A fitted model's guesses (not calculations):

Ca6Sc6GaNi5 in Immm was studied in ML-r²SCAN, where its worst-axis ρ0λ equals 50 ×10⁻¹⁶ Ω m².
Within ML-r²SCAN, monoclinic SrAs2O6 in P2_1, No. 4 is found to have an effective mass of the hole polaron of 15 mₑ.